Estimates, from a fitted model

For each compound: ML-estimated atomic volume Ω [Å³]; ML-estimated Debye temperature Θ_D [K]; ML-estimated bulk modulus [GPa]; ML-estimated highest Raman-active frequency [wavenumbers]; ML-estimated melting temperature [K]
Cs1.2K1.8Bi2Br9 is 37.0 123 12.0 197 802
Rb2ScRu4O10F is 13.75 357 105 777 1473
Na3CuAsCS7 (space group P21/m) is 21.8 239 22.9 993 723
Li2MoS2F4 (space group Pbcn) is 15.39 281 27.0 736 687
BaLi2SiSe2O10 is 12.89 400 56 1027 1101
Rb10Si4O13 is 18.58 273 42.7 942 1262
RbBiS4 is 27.7 176 21.0 435 830
Nb0.1Ni0.9O is 9.63 569 189 586 1912
BiDySe is 26.6 192 68 168 1616
N2H12Li2C6OI6 (space group P-1) is 17.37 168 10.5 3069 509
NaGa is 21.8 262 31.5 223 739
LiYSiS4 is 20.9 333 47.0 560 1324
Al3Ag7 (space group P-1) is 16.46 270 103 252 1013
CsCuF6 is 16.40 170 14.4 608 484
GeTe0.9Se0.1 is 26.9 214 36.5 167 849
LiZr2As3O12 is 14.50 449 84 1005 1589
Er20Zn11 is 24.6 214 57 145 1253
K2SWO7 is 15.66 248 25.3 1238 877
Sr2ZnP2 is 25.5 314 52 294 1559
Sc2Ti2O7 is 11.09 656 195 818 2031
Na4Ti2PO4F9 is 13.20 392 42.2 1013 877
In6Ge2CuO9 is 14.14 352 123 731 1449
OsNCl is 15.62 264 74 787 1088
Cd3S12Sb4Tb2 is 23.5 225 41.8 331 1106
Ba3Nb6Si4O23 is 14.08 456 92 1093 1850
MnZr4P6O24 is 14.22 532 104 1248 1756
Lu2W4O11 is 11.92 394 177 795 2084
PdTeP is 20.3 236 76 372 979
Nd3As4Pd7 is 18.20 224 115 209 1535
Nd2CdO4 is 15.50 344 122 561 1990
Co0.513Eu0.3543Gd0.1447Ti1.01O2.93 is 11.10 530 178 727 1774
Sn2GeO4F2 is 14.79 280 41.5 880 938